Q: What does ML-r2SCAN give for the As2MgO6(101) surface in Pbcn (from the bulk band edges)?
A: The ionization potential is 8.3 eV.